crystal; method; remark; result
rubidium hexachlorotellurate (111) grown on trigonal germanium dioxide (10-10); ML-r²SCAN+rVV10 with HSE06 band edges; -; hole barrier from Rb2TeCl6 into GeO2 1.9 eV
I-42d AgInS2(110) on F-43m GaAs(110); ML-r²SCAN+rVV10 with HSE06 band edges; -; hole barrier from AgInS2 into GaAs -0.9 eV
Th3Sb4(110) grown on copper indium sulfide (110); ML-r²SCAN+rVV10 with HSE06 band edges; -; hole barrier from Th3Sb4 into CuInS2 0.7 eV
sodium bromide (100) grown on InGaSb2(112) [zincblende (110)]; ML-r²SCAN+rVV10 with HSE06 band edges; -; hole barrier from NaBr into InGaSb2 -2.9 eV
magnesium titanate (0001) grown on potassium bismuth sulfide (11-20); ML-r²SCAN+rVV10 with HSE06 band edges; -; hole barrier from MgTiO3 into KBiS2 -2.2 eV
zinc telluride (110) grown on barium nickelate (11-20); ML-r²SCAN+rVV10 with HSE06 band edges; -; hole barrier from ZnTe into BaNiO3 2.5 eV
neodymium oxysulfide (0001) grown on Cu2MgSiS4(110); ML-r²SCAN+rVV10 with HSE06 band edges; 4f levels left out; hole barrier from Nd2O2S into Cu2MgSiS4 -0.9 eV
cadmium bromide (0001) [4H polytype] grown on Ba4Sb2O(101); ML-r²SCAN+rVV10 with HSE06 band edges; -; hole barrier from CdBr2 into Ba4Sb2O -3.9 eV